{"formula": "SrCaCd2Sb2H2", "sg": "I-42m", "xc": "ML-r2SCAN+D4", "bulk modulus K [GPa]": 40.3}